{"formula": "2L-AuSe", "xc": "ML-r2SCAN+rVV10", "remark": "this method failed a lab check", "W_sep [J/m^2]": 0.400}
{"formula": "bilayer TiVSe4", "xc": "ML-r2SCAN+rVV10", "remark": "this method failed a lab check", "W_sep [J/m^2]": 0.349}
{"formula": "2L-Ta₂NiS₆", "xc": "ML-r2SCAN+rVV10", "remark": "this method failed a lab check", "W_sep [J/m^2]": 0.328}
{"formula": "2L-VS₂Cl₂", "xc": "ML-r2SCAN+rVV10", "remark": "this method failed a lab check", "W_sep [J/m^2]": 0.223}
{"formula": "bilayer La2TeBr2", "xc": "ML-r2SCAN+rVV10", "remark": "this method failed a lab check", "W_sep [J/m^2]": 0.212}
{"formula": "2L-SbI₃", "xc": "ML-r2SCAN+rVV10", "remark": "this method failed a lab check", "W_sep [J/m^2]": 0.192}
{"formula": "2L-Nb₃RhSe₈", "xc": "ML-r2SCAN+rVV10", "remark": "this method failed a lab check", "W_sep [J/m^2]": 0.356}
{"formula": "2L-ZnSb₂Se₄", "xc": "ML-r2SCAN+rVV10", "remark": "this method failed a lab check", "W_sep [J/m^2]": 0.318}
{"formula": "bilayer MgGa2S4", "xc": "ML-r2SCAN+rVV10", "remark": "this method failed a lab check", "W_sep [J/m^2]": 0.253}
{"formula": "2L-CaPSe₃", "xc": "ML-r2SCAN+rVV10", "remark": "this method failed a lab check", "W_sep [J/m^2]": 0.215}
{"formula": "2L-PbO", "xc": "ML-r2SCAN+rVV10", "remark": "this method failed a lab check", "W_sep [J/m^2]": 0.352}
{"formula": "2L-MnGa₂S₄", "xc": "ML-r2SCAN+rVV10", "remark": "this method failed a lab check", "W_sep [J/m^2]": 0.298}
{"formula": "2L-MoZnSO₆", "xc": "ML-r2SCAN+rVV10", "remark": "this method failed a lab check", "W_sep [J/m^2]": 0.450}
{"formula": "2L-TaS₂Cl₂", "xc": "ML-r2SCAN+rVV10", "remark": "this method failed a lab check", "W_sep [J/m^2]": 0.228}
{"formula": "bilayer CoInP2Se6", "xc": "ML-r2SCAN+rVV10", "remark": "this method failed a lab check", "W_sep [J/m^2]": 0.271}
{"formula": "2L-CrPS₃", "xc": "ML-r2SCAN+rVV10", "remark": "this method failed a lab check", "W_sep [J/m^2]": 0.270}